These calculated values have been blurred a little, so none is exact

At the approximate HSE level, the (v_{Si}–P_{Si}) defect complex in HfO4Si (space group I41/amd, No. 141) (remark: P_Si–v_Si(-3) may not be converged; P_Si–v_Si(-5) has rearranged away from the named sites; P_Si–v_Si(-5) may not be converged; P_Si–v_Si can rearrange into a lower defect) shows a (3-/5-) transition level above the valence band of 6.49 eV. At the approximate HSE level, the (F_{O}–Al_{Si}) defect complex in quartz (O2Si) (space group P3221, No. 154) (remark: the host may rearrange around F_O(0)) shows a complex binding energy (energy released on pairing) for neutral defects of 6.37 eV. At the approximate r²SCAN level, diffusion of interstitial Ru in tetragonal OSn (q=+1, unpaired electrons: 1) (remark: The search reached its limit of time before it had tried every likely hop, so a lower path is likelier than usual) shows a (0 0 1) in-plane migration barrier of 0.83 eV. According to approximate HSE, O on N's site next to interstitial H in h-BN (space group P63/mmc) (remark: O_N–H_i(+2) is lower with its parts further apart) has a (2+/+) double donor level above the valence band of 0.31 eV. According to approximate HSE, Mg on Al's site next to a vacancy of Al in alpha-Al2O3 (space group R-3c) (remark: Mg_Al–v_Al(+1) can rearrange into a lower defect; the host may rearrange around Mg_Al–v_Al(+1); Mg_Al–v_Al(0) can rearrange into a lower defect; Mg_Al–v_Al can rearrange into a lower defect) has a (+/0) donor level above the valence band of 1.42 eV. According to approximate HSE, the (v_{O}–C_{O}) defect complex in HfO4Zr (space group Pc, No. 7) (ordered alloy) has a complex binding energy (energy released on pairing) for neutral defects of 3.13 eV. According to approximate HSE, the (v_{Si}–P_{Si}) defect complex in Si has a complex binding energy (energy released on pairing) for P_{Si}^{•} + v_{Si}′ -> (P_{Si}–v_{Si})^{×} of 1.33 eV. According to approximate HSE, the (Zr_{Hf}–Al_{Hf}) defect complex in m-HfO2 (remark: the host may rearrange around Al_Hf–Zr_Hf(+1)) has a (+/0) donor level below the conduction band of 5.42 eV. According to approximate HSE, the (Sr_{La}–Sr_{La}) defect complex in A-type La2O3 has a complex binding energy (energy released on pairing) for Fermi energy at mid-gap of 0.12 eV. According to approximate HSE, the (v_{In}–Mo_{In}) defect complex in c-In2O3 (remark: at or just beyond a band edge in HSE06) has a (0/-) acceptor level above the valence band of 2.43 eV. According to approximate HSE, La_{Zr} in O4SiZr (space group I41/amd, No. 141) has a (0/-) acceptor level above the valence band of 0.41 eV. At the approximate r²SCAN level, diffusion of interstitial Na in β-Ga2O3 (q=+1) shows an E_m along [0 1 0] of 0.45 eV. At the approximate r²SCAN level, vacancy-mediated Mn diffusion on the Zr sublattice in rock-salt NZr (remark: The lowest form has the vacancy as far from the guest as the definition allows, so they may repel, and be kept together only by the definition) shows an E_mig for 3D diffusion of 3.55 eV. According to approximate HSE, Si on As's site next to a vacancy of As in cubic BAs (space group F-43m) (remark: Si_As–v_As(0) can rearrange into a lower defect; v_As(+1) can rearrange into a lower defect) has a complex binding energy (energy released on pairing) for Fermi energy at the valence band edge of 0.37 eV. According to approximate HSE, the (Sb_{Ge}–Ga_{Ge}) defect complex in Ge has a complex binding energy (energy released on pairing) for Ga_{Ge}′ + Sb_{Ge}^{•} -> (Ga_{Ge}–Sb_{Ge})^{×} of 0.25 eV. At the approximate r²SCAN level, vacancy-mediated Mo diffusion on the Al sublattice in Al shows an E_mig for 3D diffusion of 2.29 eV. At the approximate HSE level, the (Te_{P}–S_{P}) defect complex in GaP shows a complex binding energy (energy released on pairing) for S_{P}^{•} + Te_{P}^{•} -> (S_{P}–Te_{P})^{••} of -0.3 eV. At the approximate HSE level, the (H_{i}–v_{N}) defect complex in AlN shows a (0/-) acceptor level above the valence band of 4.27 eV. According to approximate HSE, the (C_{i}–C_{Si}) defect complex in 4H-CSi has a (+/0) donor level above the valence band of 1.67 eV. At the approximate HSE level, F on O's site next to a vacancy of Sn in rutile SnO2 (space group P42/mnm) (remark: F_O–v_Sn(+2) can rearrange into a lower defect; the host may rearrange around F_O–v_Sn(+2); a lower state of F_O–v_Sn(+2) may be missing; the host may rearrange around F_O–v_Sn(+1); F_O–v_Sn can rearrange into a lower defect) shows a (2+/+) double donor level above the valence band of 0.9 eV. According to approximate HSE, the (v_{O}–Hf_{Al}) defect complex in rhombohedral AlLaO3 (space group R-3c, No. 167) has a complex binding energy (energy released on pairing) for Hf_{Al}^{•} + v_{O}^{×} + 2 e⁻ -> (Hf_{Al}–v_{O})′ of 0.53 eV. According to approximate HSE, the (v_{Te}–Cl_{Te}) defect complex in TeZn (remark: the host may rearrange around Cl_Te–v_Te(+1); v_Te can rearrange into a lower defect) has a complex binding energy (energy released on pairing) for Cl_{Te}^{•} + v_{Te}^{×} -> (Cl_{Te}–v_{Te})^{•} of 0.65 eV. According to approximate HSE, C_{N} in GaN has a (0/-) acceptor level above the valence band of 0.77 eV. At the approximate HSE level, Mg on Zr's site next to N on O's site in monoclinic ZrO2 (space group P21/c) shows a (0/3-) transition level below the conduction band of 3.11 eV. According to approximate HSE, Al on C's site next to B on C's site in C (space group Fd-3m) has a complex binding energy (energy released on pairing) for Al_{C}^{•} + B_{C}′ + h⁺ -> (Al_{C}–B_{C})^{•} of 2.78 eV. At the approximate HSE level, diffusion of interstitial B in garnet Al5O12Y3 (q=+3) shows an E_mig for 3D diffusion of 1.53 eV. According to approximate HSE, the (H_{i}–v_{Mg}) defect complex in MgO has a complex binding energy (energy released on pairing) for v_{Mg}^{×} + H_{i}^{•} -> (v_{Mg}–H_{i})^{•} of 2.36 eV. At the approximate HSE level, the (v_{S}–N_{S}) defect complex in molybdenite (MoS2) (space group P63/mmc, No. 194) shows a complex binding energy (energy released on pairing) for N_{S}^{×} + v_{S}^{×} + h⁺ -> (N_{S}–v_{S})^{•} of 1.54 eV. At the approximate r²SCAN level, diffusion of interstitial As in tetragonal O3SrTi (q=+3) (remark: At the highest saddle the closed shell isn't the lowest electronic state) shows an E_mig for 3D diffusion of 1.57 eV. According to approximate HSE, Ge on Si's site next to Si on N's site in β-Si3N4 (space group P63/m) (remark: some electrons of Ge_Si–Si_N(-3) may be the host's own; Ge_Si–Si_N can rearrange into a lower defect) has a complex binding energy (energy released on pairing) for Fermi energy at the conduction band edge of 0.99 eV. At the approximate HSE level, the (v_{O}–Cl_{O}) defect complex in cuprite (Cu2O) shows a (0/-) acceptor level above the valence band of 1.76 eV.